Estimated by a model fitted to DFT

estimated HSE06 run on B3 aluminum arsenide, Mn interstitial adjacent to substitutional Ta on the Al site (remark: shallow levels aren't counted) finished: E_c − ε(+2/+3) = 1.72 eV
estimated HSE06 run on zinc-blende InP (F-43m), Li on In's site next to Sr on In's site (remark: shallow levels aren't counted) finished: E_c − ε(-2/-1) = 0.65 eV
ML-estimated HSE06 run on sinoite (disilicon dinitride oxide), substitutional Ga on the O site adjacent to substitutional Fe on the Si site (remark: shallow levels aren't counted) finished: E_c − ε(-4/-3) = 0.7 eV
surrogate HSE06 run on w-aluminum nitride, substitutional Sn on the Al site adjacent to substitutional Si on the Al site (remark: shallow levels aren't counted) finished: E_c − ε(0/+2) = 1.73 eV
estimated HSE06 run on β-Ga2O3 (C2/m), Na on Ga's site next to Zr on Ga's site (remark: shallow levels aren't counted) finished: E_c − ε(-1/0) = 3.16 eV
surrogate HSE06 run on h-boron nitride (P63/mmc, no. 194), Ni interstitial adjacent to substitutional Si on the B site (remark: shallow levels aren't counted) finished: E_c − ε(-1/0) = 1.69 eV
estimated HSE06 run on cubic carbon (C) (Fd-3m, no. 227), substitutional F adjacent to substitutional B (remark: shallow levels aren't counted) finished: E_c − ε(0/+1) = 3.11 eV
ML-estimated HSE06 run on 2H-tungsten diselenide, W vacancy adjacent to substitutional Ag on the W site (remark: shallow levels aren't counted) finished: E_c − ε(0/+1) = 1.42 eV
ML-estimated HSE06 run on α-quartz SiO2 (P3221), Y on Si's site next to interstitial N (remark: shallow levels aren't counted) finished: E_c − ε(0/+1) = 5.86 eV
ML-predicted HSE06 run on 2H-MoS2 (P63/mmc), In on Mo's site next to Mg on Mo's site (remark: shallow levels aren't counted) finished: E_c − ε(-3/-2) = 0.36 eV
ML-HSE06 run on wurtzite gallium(III) nitride, substitutional Zn on the Ga site adjacent to substitutional Cu on the Ga site (remark: shallow levels aren't counted) finished: E_c − ε(-3/-2) = 0.8 eV
ML-predicted HSE06 run on monoclinic zirconium dioxide (P21/c, no. 14), Be interstitial adjacent to the O vacancy (remark: shallow levels aren't counted) finished: E_c − ε(+2/+4) = 2.28 eV
ML-estimated HSE06 run on monoclinic HfO2 (P21/c), Sc on Hf's site next to interstitial N (remark: shallow levels aren't counted) finished: E_c − ε(-2/0) = 2.79 eV
ML-predicted HSE06 run on zircon (ZrSiO4), substitutional Ga on the Si site adjacent to substitutional C on the Si site (remark: shallow levels aren't counted) finished: E_c − ε(-1/0) = 5.1 eV
surrogate HSE06 run on diamond cubic Si (Fd-3m), As on Si's site next to interstitial vanadium (V, which isn't a vacancy) (remark: shallow levels aren't counted) finished: E_c − ε(0/+1) = 0.32 eV
surrogate HSE06 run on 3C-silicon carbide, substitutional Sn on the C site adjacent to substitutional Be on the Si site (remark: shallow levels aren't counted) finished: E_c − ε(0/+1) = 1.63 eV